Crystal & Functional & Remark & Electron Schottky barrier [eV] \\
\hline
ML BiOI supported on CoSi$_2$(111) & ML-r2SCAN+rVV10 with HSE06 band edges & this method failed a lab check & 0.06 \\
ML BiOI supported on Td-WTe$_2$ & ML-r2SCAN+rVV10 with HSE06 band edges & this method failed a lab check & -0.10 \\